Q: What does ML-r2SCAN, quasi-harmonic to first order give for Ag<sub>2</sub>CoLa<sub>4</sub> (C2/m)?
A: The mean linear thermal expansion at 300 K by r2SCAN is 12.0 10⁻⁶/K.

Task: estimate the ML-r²SCAN result for Ba<sub>3</sub>InN (C2/m).
Answer: mean linear thermal expansion at 300 K 17.5 ppm/K